A machine-learned model estimated all of the following values to approximate the stated functional; they are not calculations or measurements. Some random noise has been added.

Property: binding energy (positive if they attract) (between neutral defects); system: the phosphorus–manganese complex ($\mathrm{P_{Ge}}$–$\mathrm{Mn_{i}}$) in zinc-blende SiGe (an ordered alloy); ML-estimated DFT-HSE06 value: 0.7 eV.
For the Zn_i–Sb_Si pair in silicon-I, we find the ML-estimated DFT-HSE06 complex binding energy (> 0 is attractive) for neutral pair from neutral constituents to be 0.72 eV.
If ML-estimated DFT-HSE06 is used for a vacancy of S next to In on Zn's site in zinc-blende ZnS (F-43m), the resulting E_bind (neutral defects, positive = bound) is 1.9 eV.
Note that the ML-estimated DFT-r2SCAN interfacial work of separation for the V(110)/fluorite-type PbF2(111) stack with Cl at an areal density of 5.5 nm^-2 between the layers (remark: not checked against measurements) is 0.6 J/m^2.
Within the ML-estimated DFT-r2SCAN approximation, the interfacial work of separation (both surfaces relaxed, impurity retained by the one that binds it more strongly) for Pt(111) on delafossite-type PtCoO2(01-12) with an amount of F equivalent to 3/4 ML where the two meet (remark: not checked against measurements) takes the value 1.54 J/m^2.
We report the ML-estimated r²SCAN+rVV10 separation energy per unit area (after relaxation, impurity kept on the side that minimizes the energy) for K(110) deposited over 6.2 C atoms per square nanometre on calcium hexaboride-type YB6(111) (remark: this method has passed no lab check, and failed one on pairs that react) as 0.60 J/m^2.
